# Surrogate-model predictions for possibly hypothetical materials (not simulated directly)

ML-DFT-r2SCAN run on beryllium in copper at 700 K finished: free energy of segregation to grain boundaries = -0.40 eV
ML-DFT-r2SCAN run on palladium in ruthenium at 550 K finished: free energy of segregation to grain boundaries = -0.39 eV
ML-DFT-r2SCAN run on mercury in palladium at 900 K finished: free energy of segregation to grain boundaries = -0.21 eV
ML-DFT-r2SCAN run on rhenium in copper at 750 K finished: free energy of segregation to grain boundaries = -0.26 eV
ML-DFT-r2SCAN run on oxygen in nickel at 550 K finished: free energy of segregation to grain boundaries = -1.32 eV
ML-DFT-r2SCAN run on fluorine in platinum at 700 K finished: free energy of segregation to grain boundaries = -0.61 eV
ML-DFT-r2SCAN run on yttrium in platinum at 550 K finished: free energy of segregation to grain boundaries = -0.73 eV
ML-DFT-r2SCAN run on gallium in cobalt at 850 K finished: free energy of segregation to grain boundaries = -0.20 eV
ML-DFT-r2SCAN run on manganese in copper at 850 K finished: free energy of segregation to grain boundaries = -0.23 eV
ML-DFT-r2SCAN run on Tl in Ni at 800 K finished: free energy of segregation to grain boundaries = -0.96 eV
ML-DFT-r2SCAN run on beryllium in copper at 400 K finished: free energy of segregation to grain boundaries = -0.41 eV
ML-DFT-r2SCAN run on hydrogen in copper at 900 K finished: free energy of segregation to grain boundaries = -0.19 eV
ML-DFT-r2SCAN run on iridium in nickel at 550 K finished: free energy of segregation to grain boundaries = -0.21 eV
ML-DFT-r2SCAN run on mercury in nickel at 900 K finished: free energy of segregation to grain boundaries = -0.78 eV
ML-DFT-r2SCAN run on scandium in copper at 550 K finished: free energy of segregation to grain boundaries = -0.83 eV
ML-DFT-r2SCAN run on Sr in Ru at 550 K finished: free energy of segregation to grain boundaries = -1.68 eV